Neural-network predictions for real and hypothetical materials (not simulated directly).

We ran an ML model of a learned potential on a-Zn44.8Ti6.1O33.4N15.7 and found that its ρ is 4.31 g/cc. When amorphous As89Y11 oxide is calculated with an ML model of a learned potential, the ρ is 3.70 g/cc. We ran an ML model of a learned potential on a-Al18.5Sr11.2Si10.4O59.8 and found that its ρ is 3.20 g/cc. We ran an ML model of a learned potential on a-SbTeSe (atomic ratio Sb:Te:Se = 18:19:63) and found that its ρ is 5.05 g/cc. We ran an ML model of a learned potential on a-GeSiS (atomic ratio Ge:Si:S = 24:28:48) and found that its ρ is 2.40 g/cc. When a-GeSiAsSe (atomic ratio Ge:Si:As:Se = 36:20:9:35) is calculated with an ML model of a learned potential, the ρ is 4.19 g/cc. When amorphous Si51Sr31La18 oxynitride with 34% N is calculated with an ML model of a learned potential, the ρ is 4.11 g/cc. When amorphous As57Sb4Se39 is calculated with an ML model of a learned potential, the ρ is 4.43 g/cc. We ran an ML model of a learned potential on a-Al21.5Si19O38.1N21.4 and found that its ρ is 2.82 g/cc. We ran an ML model of a learned potential on a-AsTeS (atomic ratio As:Te:S = 13:24:63) and found that its ρ is 3.47 g/cc. We ran an ML model of a learned potential on amorphous S79Mg17Nb4 oxide and found that its ρ is 2.94 g/cc. We ran an ML model of a learned potential on a-Al18.1Mg11Si6.3Ta3.9O60.6 and found that its ρ is 3.51 g/cc. When a-Si22.8Mg21.1O34.8N21.3 is calculated with an ML model of a learned potential, the ρ is 2.80 g/cc. We ran an ML model of a learned potential on a-Si12.5Y10.3Al8.2Ta4.6O64.3 and found that its ρ is 4.13 g/cc. We ran an ML model of a learned potential on amorphous As47Te45Se8 and found that its ρ is 5.20 g/cc. We ran an ML model of a learned potential on amorphous Sb87Y9Sc4 oxide and found that its ρ is 4.45 g/cc. When a-La19.8Si16.8O63.4 is calculated with an ML model of a learned potential, the ρ is 4.74 g/cc. We ran an ML model of a learned potential on a-Si25.1Ti11.3O45.2N18.4 and found that its ρ is 2.93 g/cc. We ran an ML model of a learned potential on a-GeSbTeSe (atomic ratio Ge:Sb:Te:Se = 9:5:51:35) and found that its ρ is 5.11 g/cc. We ran an ML model of a learned potential on amorphous Ge37As33Te30 and found that its ρ is 5.13 g/cc. We ran an ML model of a learned potential on a-GeAsTeSe (atomic ratio Ge:As:Te:Se = 8:8:37:47) and found that its ρ is 4.79 g/cc. When amorphous Si52La22Ta21Ti5 oxynitride with 28% N is calculated with an ML model of a learned potential, the ρ is 4.87 g/cc. We ran an ML model of a learned potential on a-Si27.9Y5.4Ta2.5O52.7N11.6 and found that its ρ is 3.24 g/cc. We ran an ML model of a learned potential on a-GeSiS (atomic ratio Ge:Si:S = 29:15:56) and found that its ρ is 2.65 g/cc.